{"compound": "crystalline AgAlN2 on amorphous HfO2 with 4.5 O/nm² between them", "method": "ML-r2SCAN", "remark": "a learned potential made the glass; this method failed a lab check", "effective gate work function φ_m,eff [eV]": 4.62}
{"compound": "amorphous ZrO₂ with a LuSr metal gate", "method": "ML-r2SCAN", "remark": "a learned potential made the glass; this method failed a lab check", "effective gate work function φ_m,eff [eV]": 3.54}
{"compound": "amorphous ZrO₂ with a CoIr metal gate", "method": "ML-r2SCAN", "remark": "a learned potential made the glass; this method failed a lab check", "effective gate work function φ_m,eff [eV]": 4.73}
{"compound": "amorphous HfO₂ with a crystalline HfPdN₂ metal gate, with 4.5 O/nm² at the interface", "method": "ML-r2SCAN", "remark": "a learned potential made the glass; this method failed a lab check", "effective gate work function φ_m,eff [eV]": 4.79}
{"compound": "amorphous HfO₂ with a crystalline Fe₃ScN₄ metal gate", "method": "ML-r2SCAN", "remark": "a learned potential made the glass; this method failed a lab check", "effective gate work function φ_m,eff [eV]": 4.03}
{"compound": "amorphous HfO₂ with a largely disordered LaMo metal gate, with 7 O/nm² at the interface", "method": "ML-r2SCAN", "remark": "a learned potential made the glass; this method failed a lab check", "effective gate work function φ_m,eff [eV]": 3.27}
{"compound": "amorphous HfSiO₄ with a largely disordered Lu₃Mg metal gate, with 7 O/nm² at the interface", "method": "ML-r2SCAN", "remark": "a learned potential made the glass; this method failed a lab check", "effective gate work function φ_m,eff [eV]": 3.57}
{"compound": "amorphous SiO₂ with a crystalline MoC metal gate", "method": "ML-r2SCAN", "remark": "a learned potential made the glass; this method failed a lab check", "effective gate work function φ_m,eff [eV]": 4.18}
{"compound": "amorphous SiO₂ with a TcTi metal gate", "method": "ML-r2SCAN", "remark": "a learned potential made the glass; this method failed a lab check", "effective gate work function φ_m,eff [eV]": 3.94}
{"compound": "amorphous Al₂O₃ with a Ti₃Os metal gate", "method": "ML-r2SCAN", "remark": "a learned potential made the glass; this method failed a lab check", "effective gate work function φ_m,eff [eV]": 3.69}
{"compound": "Mo3In on amorphous ZrO2", "method": "ML-r2SCAN", "remark": "a learned potential made the glass; this method failed a lab check", "effective gate work function φ_m,eff [eV]": 4.06}
{"compound": "amorphous SiO₂ with a largely disordered Y₃Nb metal gate", "method": "ML-r2SCAN", "remark": "a learned potential made the glass; this method failed a lab check", "effective gate work function φ_m,eff [eV]": 3.15}
{"compound": "amorphous HfSiO₄ with a Ta₃Hf metal gate", "method": "ML-r2SCAN", "remark": "a learned potential made the glass; this method failed a lab check", "effective gate work function φ_m,eff [eV]": 4.02}
{"compound": "amorphous Al₂O₃ with a crystalline Ti₃MoN₄ metal gate", "method": "ML-r2SCAN", "remark": "a learned potential made the glass; this method failed a lab check", "effective gate work function φ_m,eff [eV]": 3.47}
{"compound": "amorphous ZrO₂ with a Ta₃V metal gate, with 7 O/nm² at the interface", "method": "ML-r2SCAN", "remark": "a learned potential made the glass; this method failed a lab check", "effective gate work function φ_m,eff [eV]": 3.99}
{"compound": "amorphous Al₂O₃ with a largely disordered PbRu metal gate", "method": "ML-r2SCAN", "remark": "a learned potential made the glass; this method failed a lab check", "effective gate work function φ_m,eff [eV]": 4.13}
{"compound": "amorphous Al₂O₃ with a RuIr metal gate", "method": "ML-r2SCAN", "remark": "a learned potential made the glass; this method failed a lab check", "effective gate work function φ_m,eff [eV]": 4.69}
{"compound": "InSb on amorphous ZrO2", "method": "ML-r2SCAN", "remark": "a learned potential made the glass; this method failed a lab check", "effective gate work function φ_m,eff [eV]": 4.15}
{"compound": "amorphous Al₂O₃ with a crystalline Mg metal gate, with 4.5 O/nm² at the interface", "method": "ML-r2SCAN", "remark": "a learned potential made the glass; this method failed a lab check", "effective gate work function φ_m,eff [eV]": 3.07}
{"compound": "amorphous Al₂O₃ with a Zn₃Os metal gate", "method": "ML-r2SCAN", "remark": "a learned potential made the glass; this method failed a lab check", "effective gate work function φ_m,eff [eV]": 3.77}
{"compound": "largely disordered CoPt on amorphous SiO2", "method": "ML-r2SCAN", "remark": "a learned potential made the glass; this method failed a lab check", "effective gate work function φ_m,eff [eV]": 4.84}
{"compound": "NbSr3 on amorphous ZrO2", "method": "ML-r2SCAN", "remark": "a learned potential made the glass; this method failed a lab check", "effective gate work function φ_m,eff [eV]": 3.54}
{"compound": "amorphous HfSiO₄ with a CrPt metal gate", "method": "ML-r2SCAN", "remark": "a learned potential made the glass; this method failed a lab check", "effective gate work function φ_m,eff [eV]": 4.70}
{"compound": "amorphous HfO₂ with a Nb₃Pd metal gate", "method": "ML-r2SCAN", "remark": "a learned potential made the glass; this method failed a lab check", "effective gate work function φ_m,eff [eV]": 3.85}
{"compound": "amorphous HfO₂ with a crystalline Hf₃TiC₄ metal gate", "method": "ML-r2SCAN", "remark": "a learned potential made the glass; this method failed a lab check", "effective gate work function φ_m,eff [eV]": 4.68}
{"compound": "amorphous ZrO₂ with a TaZr metal gate, with 7 O/nm² at the interface", "method": "ML-r2SCAN", "remark": "a learned potential made the glass; this method failed a lab check", "effective gate work function φ_m,eff [eV]": 3.64}
{"compound": "amorphous HfO₂ with a Pb₃Nb metal gate", "method": "ML-r2SCAN", "remark": "a learned potential made the glass; this method failed a lab check", "effective gate work function φ_m,eff [eV]": 4.13}
{"compound": "amorphous HfO₂ with an AlPb metal gate", "method": "ML-r2SCAN", "remark": "a learned potential made the glass; this method failed a lab check", "effective gate work function φ_m,eff [eV]": 3.61}
{"compound": "amorphous Al₂O₃ with a largely disordered PtTi metal gate", "method": "ML-r2SCAN", "remark": "a learned potential made the glass; this method failed a lab check", "effective gate work function φ_m,eff [eV]": 4.03}
{"compound": "amorphous HfO₂ with a Co₃Ba metal gate", "method": "ML-r2SCAN", "remark": "a learned potential made the glass; this method failed a lab check", "effective gate work function φ_m,eff [eV]": 3.34}
{"compound": "amorphous HfO₂ with a largely disordered CuNb metal gate", "method": "ML-r2SCAN", "remark": "a learned potential made the glass; this method failed a lab check", "effective gate work function φ_m,eff [eV]": 3.85}
{"compound": "amorphous HfO₂ with a largely disordered AlY metal gate, with 2 O/nm² at the interface", "method": "ML-r2SCAN", "remark": "a learned potential made the glass; this method failed a lab check", "effective gate work function φ_m,eff [eV]": 3.37}